Estimates, from a fitted model

For each compound: ML-estimated energy gap [eV]; ML-estimated atomic volume [Å³]; ML-estimated melting temperature [kelvins]
GaBi$_{0.2}$As$_{0.8}$ | 0.50, 24.2, 1107
Ag$_{3}$TeNO$_{3}$ | 1.9, 15.49, 760
KPr2Ag3Se5 | 1.7, 25.9, 1298
Cs$_{2}$SnBr$_{0.08}$Cl$_{5.92}$ | 4.6, 31.0, 800
Pb$_{0.999}$P$_{0.001}$Te | 0.30, 33.2, 1192
Ba$_{0.42}$Sr$_{0.001}$Cl$_{1.579}$I | 2.5, 35.3, 502
NaAlGe3Se8 | 2.4, 26.4, 878
YSr$_{2}$B$_{5}$O$_{11}$ | 6.3, 11.54, 1517
Cs$_{2}$SnF$_{6}$ | 7.8, 19.76, 921
Ho$_{0.91}$Eu$_{0.09}$VO$_{4}$ | 3.7, 13.39, 2007
Ti$_{0.7}$Ru$_{0.3}$O$_{2}$ | 1.2, 10.57, 1807
RbGeLa$_{3}$O$_{7}$ | 5.0, 16.51, 2021
Cs2Zn0.8Cd0.2Sn3Se8 | 2.0, 32.9, 963
Cmcm CsEr$_{0.9}$Ho$_{0.1}$CdSe$_{3}$ | 2.5, 30.7, 1435
Eu4Ge3S9Cl2 | 2.3, 24.9, 1290
Pnma Sn$_{0.7}$Ge$_{0.3}$Se | 0.9, 25.6, 921
Ca$_{3}$Ga$_{2}$N$_{4}$ | 2.9, 13.91, 1732
Na$_{2}$Cd$_{3}$(TeS$_{3}$)$_{4}$ | 2.1, 25.1, 732
K$_{0.1}$Na$_{0.9}$MnO$_{4}$ | 1.9, 14.55, 631
Pbca H$_{5}$CoO$_{4}$ | 3.2, 7.39, 629
NaLaSiSe$_{3.99}$S$_{0.01}$ | 2.9, 26.7, 1226
Li$_{2}$Cd$_{0.05}$Mg$_{0.95}$Si | 0.9, 17.01, 1126
R$\bar{3}$m AsO$_{6}$ | 4.1, 15.20, 366
Zn6InSnTeAs5 | 0.9, 22.7, 1171